At the ML-DFT-r2SCAN level, Ni2B on top of CdSe(0001) shows an interfacial energy of 1.48 J/m^2.
At the ML-DFT-r2SCAN level, Au8Co12Ir2Pd8Rh12Si3 [Cmcm] shows an estimated band gap of 0.00 eV.
According to ML-DFT-HSE06, CuPdPtRh [F-43m] has an estimated band gap of 0.00 eV.
At the ML-r2SCAN+rVV10 level, Ba3SrO4 [Cmmm] shows a CBM effective mass of 0.54 m_0.
At the ML-r2SCANh level, K2Zr(IO3)6 [P21] shows a formation energy of -0.92 eV/atom.
At the ML-r2SCAN+rVV10 level, I41/amd Sn(101) on Fm-3m Cu(110) (remark: this method failed a lab check) shows an ideal work of separation (W_sep) of 2.30 J/m^2.
According to ML-r2SCAN+rVV10, monolayer WS2 on Cd(0001) has an energy per unit area to separate the interface into unrelaxed slabs of 0.44 J/m^2.
At the ML-DFT-HSE06 level, AlAsMgSe [Pmn21] shows an estimated band gap of 2.78 eV.
According to ML-r2SCAN+rVV10, amorphous La54B46 oxynitride with 17% N (remark: a learned potential made the glass) has a tensile modulus of 72 GPa.
At the ML-r2SCAN+rVV10 level, ordered Zr0.75Ti0.25S2 [R-3m] shows a bulk modulus K of 36.6 GPa.
At the ML-r2SCAN with HSE06's shift level, non-crystalline Si–As–Se (33 at.% Si, 36 at.% As and 31 at.% Se) (remark: a learned potential made the glass; this method failed a lab check) shows an estimated Tauc band gap of 1.63 eV.
At the ML-r2SCAN, quasi-harmonic to first order level, Mg2Pt4ThTl [Fddd] shows an αV/3 at 300 K (r2SCAN) of 13.0 ppm/°C.
According to ML-r2SCAN+rVV10, Bi3CsHgS5ScTe3 [Cmcm] has a bulk modulus K of 32.3 GPa.
At the ML-DFT-r2SCAN level, Ag2Au3Ba3Ga3Hf [Pmmm] shows a shear modulus G of 19.9 GPa.
According to ML-r2SCAN+rVV10 with HSE06 band edges, P-31m Li2ZrF6(10-10) on P63mc CdSe(11-20) has a valence band offset ΔEv (positive if lower in CdSe) of -4.74 eV.
At the ML-r2SCAN+rVV10 level, the (100) surface of CdSiSb2 [P42/mbc] shows an IP of 4.69 eV.
At the ML-r2SCAN+rVV10 level, the monoclinic Y2SiO5(20-1)/trigonal BaMg2P2(0001) interface (remark: this method failed a lab check) shows an ideal work of separation (W_sep) of 1.12 J/m^2.
At the ML-r2SCAN+rVV10 with HSE06 band edges level, ML GaTe on a Ti(10-11) electrode (remark: this method failed a lab check) shows an n-type Schottky barrier height of 0.97 eV.
At the ML-r2SCAN+rVV10 level, Cl6KLaSr [P-31c] shows a CBM effective mass of 44 m_0.
According to ML-DFT-r2SCAN, BaIn2NiSn [I-4m2] has a plasma energy of 3.97 eV.
At the ML-r2SCAN+U level, Al3Cr2In2Co3W6O30 [P2/c] (at 300 K) shows an isotopically pure lattice thermal conductivity of 5.2 W/m-K.
At the ML-DFT-PBEsol level, the CaGeNNi2(110) surface [Cmcm] shows a work function of 2.85 eV.
According to ML-rev-vdW-DF2, As2Pb2Rh [R-3m] has an estimated band gap of 0.00 eV.
At the ML-DFT-HSE06 level, In2O6VZn [P1] shows a high-frequency dielectric constant of 4.69.